Predictions of a model fitted to DFT for possibly hypothetical materials (not simulated directly)

[ML-DFT (r2SCAN)] Mo2SePtGe4 (Amm2): estimated band gap = 0.00 eV
[ML-DFT (r2SCAN)] Mg6S3I4Cl2 (P63mc): electronic permittivity by r2SCAN = 3.99
[ML-DFT (r2SCAN)] largely disordered BeZr on top of amorphous Al2O3 (remark: a learned potential made the glass): unrelaxed work of separation = 3.91 J/m²
[ML-r2SCAN+D3] a-Ge11Se89 (remark: a learned potential made the glass): estimated gap without tail states = 1.70 eV
[ML-DFT (r2SCAN)] intermetallic MoAl2(010) (Cmcm): surface energy = 1.88 J/m2
[ML-r2SCAN+rVV10] 1L WSe2 supported on Au(110): unrelaxed work of separation = 0.75 J/m²
[ML-hybrid DFT (HSE06)] lithium thorium indium oxide (LiThInO4) (P21/c): energy of formation = -2.66 eV/atom
[ML-DFT (r2SCAN)] sodium hexafluorohafnate (P-31m): electronic permittivity = 2.00
[ML-r2SCAN+rVV10] Li3Ga3Ge2Si(114) (P-4m2): surface energy = 0.98 J/m2
[ML-DFT (r2SCAN)] Nb in Mo at 750 K: free energy of segregation to grain boundaries = -0.11 eV
[ML-DFT (r2SCAN)] amorphous SiO2–HfO2 dielectric stack incorporating an interlayer of promethium oxide (remark: a learned potential made the glass; this method failed a lab check; the HfO2 is largely crystalline): threshold shift = -0.546 V
[ML-r2SCAN with hybrid band edges] GaAs with an amorphous B0.6Ta0.4O1.9 overlayer (remark: a learned potential made the glass; this method failed a lab check): electron barrier = 1.57 eV
[ML-DFT (r2SCAN)] intermetallic ZrTi7Co5(101) (Imm2): work function = 3.70 eV
[ML-r2SCAN+rVV10] a-Al0.66Y0.26Si0.08O0.646N0.596 (remark: a learned potential made the glass): Young's modulus = 157 GPa
[ML-r2SCAN+rVV10 with HSE06 band edges] Cu3Au(111) on SiO2(101) (α-cristobalite structure): electron barrier = 4.01 eV
[ML-DFT (r2SCAN)] Ba4ZnFeSb6Rh8 (I-4m2): shear modulus = 34.0 GPa